Learned estimates of DFT results for materials that may not exist (not calculations):

Q: What does ML-r2SCAN + spin-orbit coupling give for C6H7BrN2S in P-1?
A: The spin-splitting parameter α of the conduction band is 0.0000 eV Å.

Q: What does ML-r2SCAN + spin-orbit coupling give for Hf3H11Pb3N3O6 in R3?
A: The spin-splitting parameter α of the conduction band is 0.3661 eV Å.

Q: What does ML-r2SCAN + spin-orbit coupling give for P1 Rb3 Se7 Si1 in P-43n?
A: The spin-splitting parameter α of the conduction band is 0.0587 eV Å.

Task: estimate the ML-r2SCAN + spin-orbit coupling result for Ca2 F18 Zn7 in P-1.
Answer: spin-splitting parameter α of the conduction band 0.0000 eV Å

Task: estimate the ML-r2SCAN + spin-orbit coupling result for Na2P2Se6 in P21/m.
Answer: spin-splitting parameter α of the conduction band 0.0000 eV Å

Q: What does ML-r2SCAN + spin-orbit coupling give for Mg3 Mo5 Na1 O20 Sc1 in P-1?
A: The spin-splitting parameter α of the conduction band is 0.0000 eV Å.

Q: What does ML-r2SCAN + spin-orbit coupling give for Cr2 O7 Rb2 in P-1?
A: The spin-splitting parameter α of the conduction band is 0.0000 eV Å.

Task: estimate the ML-r2SCAN + spin-orbit coupling result for Mo4 S8 Zn1 in P6_3mc.
Answer: spin-splitting parameter α of the conduction band 0.0719 eV Å

Task: estimate the ML-r2SCAN + spin-orbit coupling result for Br1 Ca1 I1 N2 in C2/m.
Answer: spin-splitting parameter α of the conduction band 0.0000 eV Å

Q: What does ML-r2SCAN + spin-orbit coupling give for RbCl2 in C2/m?
A: The spin-splitting parameter α of the conduction band is 0.0000 eV Å.

Q: What does ML-r2SCAN + spin-orbit coupling give for Au1 H3 O1 Rb1 in C2/c?
A: The spin-splitting parameter α of the conduction band is 0.0000 eV Å.

Q: What does ML-r2SCAN + spin-orbit coupling give for K3Li3Al2F12 in Ia-3d?
A: The spin-splitting parameter α of the conduction band is 0.0000 eV Å.

Task: estimate the ML-r2SCAN + spin-orbit coupling result for Fr3HfF7 in P4/mbm.
Answer: spin-splitting parameter α of the conduction band 0.0000 eV Å

Task: estimate the ML-r2SCAN + spin-orbit coupling result for LaSi3AtS8 in P21/m.
Answer: spin-splitting parameter α of the conduction band 0.0000 eV Å

Task: estimate the ML-r2SCAN + spin-orbit coupling result for Cs1 H5 K4 in C2/m.
Answer: spin-splitting parameter α of the conduction band 0.0000 eV Å

Q: What does ML-r2SCAN + spin-orbit coupling give for CaSb2O4 in P42/mbc?
A: The spin-splitting parameter α of the conduction band is 0.0000 eV Å.

Q: What does ML-r2SCAN + spin-orbit coupling give for Ag1 Cl2 Li1 in R-3m?
A: The spin-splitting parameter α of the conduction band is 0.0000 eV Å.

Task: estimate the ML-r2SCAN + spin-orbit coupling result for Bi2 Cl9 Rb3 in P321.
Answer: spin-splitting parameter α of the conduction band 0.2211 eV Å

Q: What does ML-r2SCAN + spin-orbit coupling give for At1 Br2 Pb1 in C2/m?
A: The spin-splitting parameter α of the conduction band is 0.0000 eV Å.

Task: estimate the ML-r2SCAN + spin-orbit coupling result for In4 Na6 Rb2 Se3 Te7 in P-1.
Answer: spin-splitting parameter α of the conduction band 0.0000 eV Å

Task: estimate the ML-r2SCAN + spin-orbit coupling result for CsLiB2Br8 in P-3.
Answer: spin-splitting parameter α of the conduction band 0.0000 eV Å

Task: estimate the ML-r2SCAN + spin-orbit coupling result for C3 Ca3 N3 Ru1 in P6_3/m.
Answer: spin-splitting parameter α of the conduction band 0.0000 eV Å

Task: estimate the ML-r2SCAN + spin-orbit coupling result for Fr2 O9 Rb4 Sn6 in P1.
Answer: spin-splitting parameter α of the conduction band 0.1948 eV Å

Q: What does ML-r2SCAN + spin-orbit coupling give for C3H7Br2YO2Pb in P2_1/c?
A: The spin-splitting parameter α of the conduction band is 0.0000 eV Å.

Task: estimate the ML-r2SCAN + spin-orbit coupling result for Cl3 H3 I3 N1 Y2 in P-1.
Answer: spin-splitting parameter α of the conduction band 0.0000 eV Å

Task: estimate the ML-r2SCAN + spin-orbit coupling result for Ba1 Cd1 Te2 in P-4m2.
Answer: spin-splitting parameter α of the conduction band 0.1777 eV Å

Task: estimate the ML-r2SCAN + spin-orbit coupling result for Cr1 O3 in Pc.
Answer: spin-splitting parameter α of the conduction band 0.0670 eV Å

Q: What does ML-r2SCAN + spin-orbit coupling give for F5 K1 Rb1 Sc1 in C2/c?
A: The spin-splitting parameter α of the conduction band is 0.0000 eV Å.

Task: estimate the ML-r2SCAN + spin-orbit coupling result for Br15 Cs4 Li2 Na1 Rb8 in I4/m.
Answer: spin-splitting parameter α of the conduction band 0.0000 eV Å

Task: estimate the ML-r2SCAN + spin-orbit coupling result for Ca1 F1 Na1 O6 Ta2 in Imma.
Answer: spin-splitting parameter α of the conduction band 0.0000 eV Å

Q: What does ML-r2SCAN + spin-orbit coupling give for Hf2 Pd1 S6 in P-1?
A: The spin-splitting parameter α of the conduction band is 0.0000 eV Å.

Q: What does ML-r2SCAN + spin-orbit coupling give for Cs3In3As2 in R-3m?
A: The spin-splitting parameter α of the conduction band is 0.0000 eV Å.